C2/m CuAl(001) on Fm-3m NaCl(100) | ML-r²SCAN+rVV10 with HSE06 band edges (remark: this method failed a lab check) | hole barrier: 4.47 eV
P6/mmm TiB2(0001) on Fd-3m MgSc2S4(100) | ML-r²SCAN+rVV10 with HSE06 band edges (remark: this method failed a lab check) | hole barrier: 2.30 eV
SrPd2 (111) on top of SrZn2P2 (0001) | ML-r²SCAN+rVV10 with HSE06 band edges (remark: this method failed a lab check) | hole barrier: 0.77 eV
Na (100) on top of cubic C (100), lattice match 4 | ML-r²SCAN+rVV10 with HSE06 band edges (remark: this method failed a lab check) | hole barrier: 1.27 eV